Calculated results with some random noise added

crystal; symmetry; case; method; remark; result
alpha-Al2O3; R-3c; single Hf atom replacing Al with Ca at a site normally held by Al as its nearest neighbour; approximate HSE06; -; transition level above valence band (0/-1) 6.97 eV
cubic In2O3; -; F interstitial with the H_i defect as its nearest neighbour; approximate HSE06; F_i can rearrange into a lower defect; binding energy of the complex formed via F_i(0) + H_i(+1) → F_i–H_i(+1) 0.02 eV
diamond-cubic Ge; Fd-3m; V_Ge-O_i pair; approximate HSE06; -; binding energy at E_F = mid-gap 1.34 eV
β-Ga2O3; -; In on Ga's site next to Zn on Ga's site; approximate HSE06; -; thermodynamic charge transition level (+1/0) from the valence band -0.18 eV